BaSe (barium monoselenide) [I2_12_12_1] by ML-DD-r²SCANH with spin-orbit coupling => predicted band gap 3.3 eV
CsRb2H3 [P-3m1] by ML-DFT-HSE06 => predicted band gap 3.5 eV
AgGe(PH3)Br3 [Cc] by ML-DFT-HSE06 => predicted band gap 2.8 eV
Mg5MnS6 [C2/m] by ML-DFT-HSE06 => predicted band gap 3.5 eV
Ba5Pd4Cu4 [Immm] by ML-DFT-HSE06 => predicted band gap 0.0 eV
CaSeS [R3m] by ML-HSE06+D3 => predicted band gap 1.5 eV
AuTeCl7 [Fdd2] by ML-DFT-HSE06 => predicted band gap 2.7 eV
PrSc11In12N24 [Pm] by ML-DFT-HSE06 (remark: 4f levels left out) => predicted band gap 2.3 eV